# Properties predicted by machine learning for known or invented materials (not first-principles results)

CuAg$_3$Sr$_4$ (space group Pmm2, no. 25), neutral Vac$_{\mathrm{Cu}}$ center, Cu-rich chemical potentials by ML-r2SCAN+rVV10 → ΔE$_f$ 0.21 eV